Estimates for ideal, clean interfaces

| formula | functional | remark | result |
|---|---|---|---|
| Y(0001)/BaWO4(101) (scheelite structure) stack | estimated r2SCAN+rVV10 | this method failed a lab check: a work of adhesion's change between two substrates | work of interfacial separation per unit area 0.99 J/m² |
| LiPd(10-10) [P-6m2]/MgF2(100) [P42/mnm] interface | estimated r2SCAN+rVV10 | this method failed a lab check: work of separation | interface separation energy 0.55 J/m² |
| RuB2(001) [Pmmn]/Ta(100) [Im-3m] interface | estimated r2SCAN+rVV10 | - | interface separation energy 4.53 J/m² |
| PtSn(10-10) [P63/mmc]/NbB2(10-11) [P6/mmm] interface | estimated r2SCAN+rVV10 | - | interface separation energy 1.78 J/m² |
| Au(001)/Ca-ended CaZrO3(010) (orthorhombic perovskite structure) stack | estimated r2SCAN+rVV10 | this method failed a lab check: a work of adhesion's change between two substrates | work of interfacial separation per unit area 1 J/m² |
| Pm-3m YbPd(110) on Fddd TiGe2(010) | estimated r2SCAN+rVV10 | - | interface separation energy 2.11 J/m² |
| P-31c Ti6O(0001) on Pm-3m YbHg(100) | estimated r2SCAN+rVV10 | - | interface separation energy 2.91 J/m² |
| P-3m1 La2O3(0001) on I4/mmm Sr4P2O(110) | estimated r2SCAN+rVV10 | - | interface separation energy 0.55 J/m² |